Machine-learning estimates, not calculations

compound & symmetry & case & functional & migration barrier [eV] \\
\hline
SnO2 & P42/mnm & N migration by the interstitial mechanism, rutile, charge -3 & ML-estimated r²SCAN & 1.47 \\